A fitted model's guesses for real and hypothetical materials (not first-principles results).

Ir2Zr3Mg (space group Fd-3m) | ML-r2SCAN | bulk elastic modulus 140 GPa
amorphous Hf43Sn33Y24 oxide | ML-r²SCAN+rVV10 (remark: a learned potential made the glass) | Young's modulus 132 GPa
a-Ge0.6Nb0.4O2.2/InP insulator-semiconductor interface | ML-r²SCAN with hybrid band edges (remark: a learned potential made the glass; this method failed a lab check) | electron injection barrier 1.75 eV
HfP2Se6(11-1) surface (space group C2) | ML-r2SCAN | surface energy γ 0.19 J/m²
Er2Cr2C3 (space group C2/m) | ML-r2SCAN | bulk elastic modulus 157 GPa
MgF2(110) deposited on HgF2(111) | ML-r²SCAN+rVV10 (remark: this method failed a lab check) | work of separation per unit area 0.91 J/m²
CoGa4BaTe3S6(001) surface (space group P2_1) | ML-r2SCAN | valence band maximum below the vacuum level 5.23 eV
GeSb4O6S (space group P4/mmm) | ML-r²SCAN+rVV10 (remark: without LO-TO splitting) | top zone-centre optical mode 679 cm-1
Cr2Al3YCa2O14 (space group I-4m2) | ML-r2SCAN | hole effective mass 3.4 m_e
interface of BaSnO3 with LaSc0.5Lu0.5O3 grown on LaSc0.5Lu0.5O3(001) | an ML model of a dielectric-dependent hybrid + SOC (remark: this method failed a lab check) | VBM of the first layer relative to the second layer -0.76 eV
ScSr2GeS5 (space group Cmc2_1) | ML-r2SCAN | ΔE_f -1.80 eV per atom
EuCd2LiF8 (space group I4/mmm) | ML-r2SCAN | ΔE_f -3.11 eV per atom